{"formula": "rhombohedral manganese cobalt selenide MnCoSe₆", "sg": "#148", "xc": "ML-r2SCAN+rVV10", "transport spin polarization P_t [%]": 59}